Predictions of a model fitted to DFT (not first-principles results):

crystal	space group	theory	remark	result
Al5 Rh25 Ti6 V4	P2/m	ML-r²SCAN	-	reflectance at a wavelength of 450 nm 62.0 %
Cu7 La1 Ni5	Imm2	ML-r²SCAN	-	bulk modulus B 150 GPa
Nb2 Ni4 O2 V1	Cm	ML-r²SCAN+rVV10	-	estimated E_gap with SO coupling 0.01 eV
Ba1 Pd1 Zn1	I41md	ML-r²SCAN+rVV10	-	max. plasma freq. 3.54 eV
CsRb2ZnBr5	R3	ML-r²SCAN+rVV10	-	hole effective mass along c 9.4 m_e
Fe1 N2 O8 Zn2	P-1	ML-r²SCAN+U and HSE06	-	frequency of the highest polar LO mode 1469 cm-1
Ba2 La1 Tb1	Immm	ML-r²SCAN	-	lowest bulk plasmon energy 7.9 eV
Er2CoSi3	Imm2	ML-r²SCAN	-	atomization energy per atom 5.31 eV per atom
In2 Nb2 Ti3	C2/m	ML-r²SCAN	-	volume-normalised absorption cross-section of a small spherical particle in water over 700–1350 nm 4.19 μm²/μm³
non-crystalline Al0.75Zr0.2Na0.05O0.84N0.47	-	ML-r²SCAN with HSE06's shift	a learned potential made the glass; this method failed a lab check	refractive index at 633 nm 1.982
CuZnO2	I41/amd	ML-r²SCAN	-	C13 108 GPa
SrH4P2O8	P-1	ML-r²SCAN shifted to the HSE06 gap	-	direct absorption onset at α = 1 μm⁻¹ 8.40 eV